compound & space group & system & functional & remark & result \\
\hline
VIr on ZnO(0001) & - & - & ML-DFT-r2SCAN & - & interface energy per unit area -0.5 J/m² \\
Ni$_{12}$Mn$_{3}$W & Im$\bar{3}$m & - & ML-DFT-r2SCAN & - & predicted energy gap 0.0 eV \\
Sr2LaSbO6 & P21/c & La vacancy & ML-r2SCAN with HSE06 band edges & further charges may be stable & ε(+1/0) − E$_{v}$ 1.3 eV \\
Pd$_{3}$Zn$_{2}$O$_{8}$ & C2/m & (10$\bar{1}$) face, from the bulk band edges & ML-r2SCAN+U & - & IP 7.0 eV \\
CaSrSi & Cm & - & ML-DFT-HSE06 & - & optical permittivity ε$_{opt}$ 12 \\
cubic LiCl(100) on monoclinic ZrS$_{3}$(001) & - & - & ML-r2SCAN+rVV10 & this method failed a lab check & separation work 0.2 J/m² \\
ZnHf$_{3}$N & C2/m & (20$\bar{1}$) face & ML-DFT-r2SCAN & - & work function φ 4.1 eV \\
interface of β-Al$_{1.25}$Ga$_{0.75}$O$_{3}$ with β-In$_{0.25}$Ga$_{1.75}$O$_{3}$, strained to β-Al$_{0.5}$Ga$_{1.5}$O$_{3}$ (010) & - & - & an ML model of a dielectric-dependent hybrid with spin–orbit coupling & this method failed a lab check & valence band offset of β-Al$_{1.25}$Ga$_{0.75}$O$_{3}$ with respect to β-In$_{0.25}$Ga$_{1.75}$O$_{3}$ -0.1 eV \\
amorphous Hf32Al27La20Zr21 oxide & - & - & ML-DFT-r2SCAN & a learned potential made the glass & static dielectric constant ε$_{0}$ 19 \\
tetragonal Ca$_{4}$As$_{2}$O(001) on top of trigonal GeO$_{2}$(10$\bar{1}$0), fit 3 & - & - & ML-r2SCAN+rVV10 with HSE06 band edges & - & valence band offset of Ca$_{4}$As$_{2}$O with respect to GeO$_{2}$ 4.0 eV \\
SnV$_{2}$ & I4/mcm & - & ML-DFT-r2SCAN & - & resistivity ρ at 300 K 129 micro-ohm cm \\
VIr$_{3}$ on 6H-SiC(000$\bar{1}$) & - & - & ML-r2SCAN with HSE06 band edges & this method failed a lab check & E$_{c}$ − E$_{F}$ at the interface 1.1 eV \\
ML WSSe (Se side down)/RhTe$_{2}$ & - & - & ML-r2SCAN+rVV10 with HSE06 band edges & this method failed a lab check & E$_{c}$ − E$_{F}$ at the interface 1.5 eV \\
amorphous Zr–La–Al–Y–O (24.3 at.% Zr, 4.6 at.% La, 3.9 at.% Al, 2.5 at.% Y and 64.9 at.% O) & - & - & ML-r2SCAN+rVV10 & a learned potential made the glass & ρ 5.4 g/cm³ \\
Al$_{2}$Sc$_{2}$Te$_{3}$O$_{3}$ & Cmc2$_{1}$ & (510) face, from the bulk band edges & ML-DFT-HSE06 & - & IP 5.5 eV \\
orthorhombic TcP$_{3}$(100) on hexagonal Si$_{3}$N$_{4}$(11$\bar{2}$0) & - & - & ML-r2SCAN+rVV10 & this method failed a lab check & separation work 2.1 J/m² \\
Pt & Fm-3m & dilute Ir solute & ML-DFT-r2SCAN & - & enthalpy of dissolution of the solute from its elemental form 0.1 eV \\
iridium & Fm$\bar{3}$m & dilute W dopant & ML-DFT-r2SCAN & - & enthalpy of dissolution of the solute from its elemental form -1.2 eV \\
Pt(111) deposited on orthorhombic perovskite-type LaGaO$_{3}$(010) & - & - & ML-r2SCAN+rVV10 with HSE06 band edges & - & E$_{c}$ − E$_{F}$ at the interface 3.3 eV \\
Zr$_{16}$AlY$_{15}$O$_{56}$ & R$\bar{3}$m & - & ML-r2SCAN+rVV10 & - & predicted energy gap 3.3 eV \\
SrIn2ZrO6 & Ibca & - & ML-DFT-r2SCAN & - & heat of formation -2.6 eV per atom \\
Mg$_{3}$SiNiPdF$_{3}$ & Pmma & - & ML-DFT-r2SCAN & - & ω$_{p}$ 3.3 eV \\
BeCdGe4Te2Se6S2 & Cc & - & ML-DFT-HSE06 & - & predicted energy gap 2.0 eV \\
Bi$_{4}$S & R$\bar{3}$m & neutral S-site vacancy (V$_\text{S}$), S-rich limit & ML-DFT-r2SCAN & - & formation energy 1.5 eV \\
ordered AlAs$_{0.875}$P$_{0.125}$ & F$\bar{4}$3m & Al vacancy diffusion, ion charge: 3, path: the easiest & ML-HSE06 on a learned potential's paths & - & activation energy for migration 2.0 eV \\
zinc gallium selenide & P4/nbm & - & ML-DFT-HSE06 & - & predicted energy gap 2.3 eV \\
ThSrBr$_{6}$ & Pmma & - & ML-r2SCAN+rVV10 & - & electron effective mass m* 14 m₀ \\
amorphous Hf–Sc–Ge–O (27.2 at.% Hf, 3.7 at.% Sc, 3.1 at.% Ge and 66 at.% O) & - & - & ML-r2SCAN+rVV10 & a learned potential made the glass & formation energy E$_{f}$ -3.6 eV per atom \\
interface of Ba$_{0.5}$Pb$_{0.5}$ZrO$_{3}$ with SrTiO$_{3}$, strained to PbSn$_{0.5}$Ti$_{0.5}$O$_{3}$ (001) & - & - & an ML model of a dielectric-dependent hybrid with spin–orbit coupling & this method failed a lab check & valence band offset of Ba$_{0.5}$Pb$_{0.5}$ZrO$_{3}$ with respect to SrTiO$_{3}$ 0.3 eV \\
AgLaCaTe$_{3}$ & P2$_{1}$/m & O replacing Te (O$_\text{Te}$) & ML-r2SCAN+rVV10 with HSE06 band edges & further charges may be stable & ε(+1/0) − E$_{v}$ 0.0 eV \\
Al$_{2}$CuKS$_{4}$ & I$\bar{4}$ & - & ML-DFT-r2SCAN & - & ε$_{elec}$ from r2SCAN 4.7 \\
RhAg$_{2}$Si & Amm2 & - & ML-DFT-r2SCAN & - & ω$_{p}$ 5.1 eV \\